Q: What does ML-DFT-r2SCAN give for a-Al$_2$O$_3$ with a Nb$_3$Mg overlayer (remark: a learned potential made the glass; this method failed a lab check)?
A: The EWF is 3.47 eV.

Q: What does ML-DFT-r2SCAN give for a-HfO$_2$ with a Pd$_3$Tc overlayer (remark: a learned potential made the glass; this method failed a lab check)?
A: The EWF is 4.61 eV.

Task: estimate the ML-DFT-r2SCAN result for crystalline W3HfC4 on amorphous ZrO2 (remark: a learned potential made the glass; this method failed a lab check).
Answer: EWF 3.98 eV

Task: estimate the ML-DFT-r2SCAN result for a-HfSiO$_4$ with a Ru$_3$Zr overlayer, interfacial oxygen 7 nm⁻² (remark: a learned potential made the glass; this method failed a lab check).
Answer: EWF 4.84 eV

Task: estimate the ML-DFT-r2SCAN result for a-HfSiO$_4$ with a crystalline Nb$_3$YN$_4$ overlayer (remark: a learned potential made the glass; this method failed a lab check).
Answer: EWF 3.89 eV

Task: estimate the ML-DFT-r2SCAN result for a-ZrO$_2$ with a crystalline CdNb overlayer (remark: a learned potential made the glass; this method failed a lab check).
Answer: EWF 3.67 eV

Q: What does ML-DFT-r2SCAN give for a-HfSiO$_4$ with a crystalline Ir overlayer (remark: a learned potential made the glass; this method failed a lab check)?
A: The EWF is 5.41 eV.

Q: What does ML-DFT-r2SCAN give for MnTa on amorphous Al2O3 (remark: a learned potential made the glass; this method failed a lab check)?
A: The EWF is 3.94 eV.

Q: What does ML-DFT-r2SCAN give for SrRu on amorphous ZrO2 (remark: a learned potential made the glass; this method failed a lab check)?
A: The EWF is 3.56 eV.

Q: What does ML-DFT-r2SCAN give for a-ZrO$_2$ with a crystalline MoNi overlayer (remark: a learned potential made the glass; this method failed a lab check)?
A: The EWF is 4.11 eV.

Q: What does ML-DFT-r2SCAN give for a-ZrO$_2$ with a crystalline Ta$_3$NbC$_4$ overlayer (remark: a learned potential made the glass; this method failed a lab check)?
A: The EWF is 3.91 eV.

Task: estimate the ML-DFT-r2SCAN result for a-Al$_2$O$_3$ with a crystalline Ti$_3$Pt overlayer, interfacial oxygen 7 nm⁻² (remark: a learned potential made the glass; this method failed a lab check).
Answer: EWF 3.98 eV